# Approximate values from a learned model for real and hypothetical materials (not calculations)

- BBe4N5 (Immm), (001) surface: ML-RPBE DFT (RPBE) adsorption energy for H* -0.18 eV
- Mn13Ga2Ge2C2 (#2), (001) facet: ML-r2SCAN meta-GGA meta-GGA (r2SCAN) adsorption energy for *H -0.58 eV
- BaAgSn3 (I4mm), (001) surface: ML-r2SCAN meta-GGA energy of adsorption of CO (r²SCAN meta-GGA) -0.48 eV
- TiPd6In (#123), (001) facet: ML-RPBE DFT (RPBE) adsorption energy for S* -1.40 eV
- La2ScRh4Al (#139), (102) facet: ML-BEEF-vdW, on RPBE's structures H adsorption energy (BEEF-vdW) -0.64 eV
- CuSc4N3 (#194), (10-12) facet: ML-r2SCAN meta-GGA meta-GGA (r2SCAN) adsorption energy for *H -1.21 eV
- Li3AgZn (P21/m), (010) surface: an ML model of the study of adsorption in HSE06 (starting from r2SCAN's structures) COOH adsorption energy (HSE06) -1.72 eV
- FeNi9Pt2 (#123), (100) facet: ML-RPBE DFT (RPBE) adsorption energy for H* -0.47 eV